{"compound": "As1 Au1 Ba4 O1", "space_group": "P-4m2, no. 115", "method": "ML-r²SCAN", "plasma frequency [eV]": 1.55}
{"compound": "TiNi3 on AlGaAs2(110)", "method": "ML-r²SCAN", "interface energy [J/m²]": 1.14}
{"compound": "ZrGa2 on diamond(001)", "method": "ML-r²SCAN", "interface energy [J/m²]": 3.91}
{"compound": "Zr(0001) on Mg2SiO4(100) (olivine structure)", "method": "ML-r2SCAN+rVV10 with HSE06 band edges", "electron barrier [eV]": 2.20}
{"compound": "amorphous SiO2/HfO2 with an oxide layer of 50% Pb and 50% Sr", "method": "ML-r²SCAN", "remark": "a learned potential made the glass; this method failed a lab check; the HfO2 is largely crystalline", "threshold shift [V]": -1.103}
{"compound": "bilayer SrB2Se6", "method": "ML-r2SCAN+rVV10", "remark": "this method failed a lab check", "work of separation [J/m²]": 0.353}
{"compound": "Ti4V2Au5C5", "space_group": "P63/mmc", "system": "(0001) surface", "method": "ML-r²SCAN", "work function [eV]": 4.33}
{"compound": "amorphous (SiO2)0.78(Y2O3)0.171(P2O5)0.049", "method": "ML-r²SCAN", "remark": "a learned potential made the glass", "static dielectric constant": 7.11}
{"compound": "As1 K1 N2", "space_group": "I-42d, no. 122", "method": "ML-r²SCAN", "shear modulus [GPa]": 53}
{"compound": "amorphous Si51La37Zr12 oxide", "method": "ML-r²SCAN", "remark": "a learned potential made the glass", "static dielectric constant": 13.1}
{"compound": "HfZr7Ni14", "space_group": "I4/m", "method": "ML-r²SCAN", "formation energy [eV per atom]": -0.39}
{"compound": "As2 O6 Rb1 Sc1", "space_group": "Fdd2, no. 43", "method": "ML-r2SCAN+rVV10", "hole mass [m_e]": 3.7}